non-crystalline (TeO₂)₀.₉₂₅(B₂O₃)₀.₀₇₅; ML-r2SCAN+rVV10 (remark: a learned potential made the glass); formation energy -1.23 eV/atom
non-crystalline Mo₄₂Si₃₆N₇H₁₅ (density 1.614 g/cm³); ML-r2SCAN+rVV10 (remark: a learned potential made the glass); formation energy 0.04 eV/atom